Compound & Symmetry & Case & Theory & Remark & Result \\
\hline
triclinic Ga3AsO3 & P-1, no. 2 & - & ML-r²SCAN & - & estimated E_gap 0.4 eV \\
Fe(110) in contact with polar orthorhombic hafnia-type HfO2(100) & - & - & ML-r2SCAN+rVV10 & this method failed a lab check & separation work 1.9 J/m2 \\
monoclinic FeGeBi & P21/c, no. 14 & - & ML-r²SCAN & - & bulk modulus B 60 GPa \\
amorphous Ge46As28Se26 & - & - & ML-r2SCAN+rVV10 & a learned potential made the glass & Young's modulus (Y) 42 GPa \\
stack with a mixed oxide of indium (75%) and niobium (25%) between amorphous SiO2 and amorphous HfO2 & - & - & ML-r²SCAN & a learned potential made the glass; this method failed a lab check; the HfO2 is largely crystalline & V_th shift -0.12 V \\
La6WO12 & R-3 & (3-1-21) surface & ML-r2SCAN+rVV10 & - & surface energy per unit area 1.0 J/m2 \\
triclinic Y6Bi17RhO36 & P1, no. 1 & - & ML-r²SCAN & - & hole effective mass m_p* 13 mₑ \\
trigonal Cs2LaTa6O3Br15 & P-31c, no. 163 & evaluated at temperature T = 300 K & ML-r²SCAN & - & lattice contribution to thermal conductivity in the isotopically pure limit 1.0 W/mK \\